orthorhombic SnCsOF(110) slab (Pna2_1) by ML-r2SCAN => valence band maximum below the vacuum level 3.7 eV